crystal; space group; theory; bulk modulus divided by modulus of rigidity
SrGeS2; No. 15; ML-r2SCAN+rVV10; 1.91
Rh8Cr4Y; No. 139; ML-DFT-r2SCAN; 2.14
ordered CaAl0.5In0.5Pt2; No. 164; ML-DFT-r2SCAN; 2.44
Sc8Se3OS3; No. 166; ML-DFT-r2SCAN; 1.72
C5H11CuLaO7S; No. 4; ML-r2SCAN+rVV10; 2.33
zinc hexafluoroantimonate; No. 2; ML-r2SCAN+rVV10; 1.44
ZnAgYTe3; No. 160; ML-DFT-r2SCAN; 2.89
ordered RuGe0.5Si0.5; No. 123; ML-DFT-r2SCAN; 2.80